# Predictions of a model fitted to DFT for materials that may not exist

Calculations on triclinic KNpH2F8 in No. 2 with ML-r2SCAN+rVV10 yield a magnetization of 0.144 T.
Calculations on Y2ZnPdO6 in R3 with ML-DFT (r2SCAN) yield a longitudinal piezoelectric g constant maximised over direction of 123 mV m/N.
With ML-r2SCAN+rVV10, we obtain for cubic SiGe(110) deposited on tetragonal AgIn5Se8(001) a shortest interatomic distance across the interface of 2.35 Å.
Calculations on orthorhombic KCaF3 in No. 62 with ML-DFT (r2SCAN) yield an energy separation between the two highest valence bands of 0.000 eV.
Calculations on orthorhombic BiFeO4 in No. 65 with ML-r2SCAN shifted to the HSE06 gap yield a long-wavelength refractive index of 2.46.
Calculations on tetragonal ScZr2Co in No. 99 with ML-DFT (r2SCAN) yield a density of electronic states at εF of 0.77 per eV per atom.
With ML-r2SCAN+rVV10, we obtain for Zr20Zn3CdSb8 in Cmcm a reflectivity at 450 nm of 44.2 %.
Calculations on rhombohedral RuFe2IrGa4 in No. 166 with ML-DFT (r2SCAN) yield an interband ε2 at 3 eV of 13.0.
With ML-r2SCAN with spin–orbit coupling, we obtain for trigonal InHg4SeS4 in No. 152 a linear spin-splitting coefficient for holes of 0.2017 eV Å.
Calculations on the (010) facet of monoclinic Sr3SnS7 in No. 11 with ML-DFT (r2SCAN) yield an estimated band gap at the surface of 1.14 eV.
With ML-DFT (r2SCAN), we obtain for triclinic Ca15Ga20Si3Ge3 in No. 2 an energy width ΔE of the hyperbolic window of 0.000 eV.
Calculations on monoclinic La4Cl3 in No. 12 with ML-DFT (r2SCAN) yield a smallest eigenvalue of the unscreened plasma frequency tensor of 1.46 eV.